Estimated by a model fitted to DFT

{"compound": "P63/mmc Ru(10-10) on I4/mmm Sr3Ti2O7(001)", "method": "ML-estimated r2SCAN+rVV10", "remark": "this method failed a lab check: work of separation", "interface separation energy [J/m^2]": 1.38}